# Predictions of a model fitted to DFT for known or invented materials

ML-r²SCAN+rVV10 run on Ru (10-11) contact to single-layer Bi2Se3 finished: unrelaxed work of adhesion = 4.14 J m⁻²